Estimates for ideal, clean interfaces

cubic Pd3Sn(111) on an orthorhombic OsP2(001) substrate was studied in ML-r2SCAN+rVV10 (remark: this method failed a lab check: work of separation), where its work of separation equals 2.8 J/m².
cubic V3Sn(100) on a rhombohedral PdCoO2(01-15) substrate was studied in ML-r2SCAN+rVV10, where its work of separation equals 4.1 J/m².
Within ML-r2SCAN+rVV10, Pm-3m TiIr3(111) on F-43m CuCl(110) (remark: this method failed a lab check: work of separation) is found to have a work of separation of 1.7 J/m².
β-WP2(010) on a cubic BaTe(100) substrate was studied in ML-r2SCAN+rVV10 (remark: this method failed a lab check: work of separation), where its work of separation equals 0.6 J/m².